# Values estimated by a neural network

crystal  space group  method  predicted bandgap [eV]
orthorhombic MgHfSb2O8  Immm  ML-HSE06  3.5
NiRhTe4  P2/m  ML-HSE06  0.0
orthorhombic CdIn4As4Te  Pmn21  ML-HSE06  0.5
tetragonal Na3Fe6SiAg5AuS16  I-42m  ML-GW (G₀W₀@r2SCAN)  0.7
LiCu2BiS4  I-4  ML-HSEsol  0.1
monoclinic KGaI4  P21/c  ML-HSE06  3.6
monoclinic BaCa(BO3)F  Cm  ML-HSE06  5.8
triclinic Ge5Te3AsS2  P-1  ML-HSEsol  0.1
Ba8Sb5F  I-4  ML-HSE06  1.3
triclinic K2UCuSe2S3  P-1  ML-HSE06  1.0
KYP2Se6  P212121  ML-HSE06  2.8
Ag2CdSnSe2O2  Fmm2  ML-GW (G₀W₀@r2SCAN)  0.5